Surrogate-model predictions

{"compound": "diamond cubic Si", "space_group": "Fd-3m", "system": "Ga on Si's site next to interstitial Be", "method": "ML-estimated HSE06", "remark": "shallow levels aren't counted", "E(+/−) - E_VBM [eV]": 1.08}
{"compound": "monoclinic HfO2", "space_group": "P21/c, #14", "system": "rhenium replacing hafnium neighboring aluminum replacing hafnium", "method": "ML-estimated HSE06", "remark": "shallow levels aren't counted", "E(−/2−) - E_VBM [eV]": 5.01}
{"compound": "α-Al2O3", "space_group": "R-3c", "system": "Re on Al's site next to Sn on Al's site", "method": "ML-predicted HSE06", "remark": "shallow levels aren't counted", "E(−/2−) - E_VBM [eV]": 6.93}
{"compound": "wurtzite GaN", "space_group": "P63mc, #186", "system": "potassium interstitial neighboring tantalum replacing gallium", "method": "ML-predicted HSE06", "remark": "shallow levels aren't counted", "E(2+/+) - E_VBM [eV]": 2.43}
{"compound": "alpha-quartz SiO2", "space_group": "P3221", "system": "Ag on Si's site next to Li on Si's site", "method": "surrogate HSE06", "remark": "shallow levels aren't counted", "E(5−/6−) - E_VBM [eV]": 5.47}
{"compound": "zincblende SiGe", "system": "chromium interstitial neighboring boron replacing silicon, ordered alloy phase", "method": "ML-estimated HSE06", "remark": "shallow levels aren't counted", "E(+/0) - E_VBM [eV]": 0.42}
{"compound": "anatase TiO2", "space_group": "I41/amd", "system": "In on Ti's site next to interstitial O", "method": "ML-HSE06", "remark": "shallow levels aren't counted", "E(0/−) - E_VBM [eV]": 1.36}
{"compound": "monoclinic ZrO2", "space_group": "P21/c, #14", "system": "calcium replacing zirconium neighboring beryllium replacing zirconium", "method": "surrogate HSE06", "remark": "shallow levels aren't counted", "E(−/2−) - E_VBM [eV]": 1.42}
{"compound": "cubic Y2O3", "space_group": "Ia-3", "system": "C on O's site next to Sr on Y's site", "method": "ML-predicted HSE06", "remark": "shallow levels aren't counted", "E(5+/3+) - E_VBM [eV]": 2.48}
{"compound": "cubic GaAs", "system": "gallium antisite on the arsenic site neighboring carbon replacing arsenic", "method": "surrogate HSE06", "remark": "shallow levels aren't counted", "E(0/−) - E_VBM [eV]": 0.44}
{"compound": "2H-WSe2", "space_group": "P63/mmc", "system": "Mg on W's site next to N on Se's site", "method": "ML-estimated HSE06", "remark": "shallow levels aren't counted", "E(2−/3−) - E_VBM [eV]": 1.19}
{"compound": "zincblende InP", "system": "fluorine interstitial neighboring copper replacing indium", "method": "surrogate HSE06", "remark": "shallow levels aren't counted", "E(+/0) - E_VBM [eV]": 0.04}
{"compound": "ceria (CeO2)", "space_group": "Fm-3m, #225", "system": "silicon replacing oxygen neighboring indium replacing cerium", "method": "ML-predicted HSE06", "remark": "shallow levels aren't counted", "E(3+/+) - E_VBM [eV]": 2.28}
{"compound": "3C-SiC", "system": "silicon-site vacancy neighboring phosphorus replacing carbon", "method": "ML-estimated HSE06", "remark": "shallow levels aren't counted", "E(+/0) - E_VBM [eV]": 0.46}
{"compound": "fluorite CaF2", "system": "hydrogen interstitial neighboring tungsten replacing calcium", "method": "ML-predicted HSE06", "remark": "shallow levels aren't counted", "E(0/−) - E_VBM [eV]": 7.52}
{"compound": "hexagonal La2O3", "space_group": "P-3m1, #164", "system": "hafnium replacing lanthanum neighboring carbon replacing oxygen", "method": "ML-estimated HSE06", "remark": "shallow levels aren't counted", "E(−/3−) - E_VBM [eV]": 5.19}